Crystal; Theory; ΔE_v (film relative to the substrate) [eV]
Pnma GeSe(100)/P6₃mc CdSe(0001)A interface; ML-r2SCAN+rVV10 with HSE06 band edges; 0.7
Pnma LaLuO3(100) on P42/mmc PtS(101); ML-r2SCAN+rVV10 with HSE06 band edges; -1.9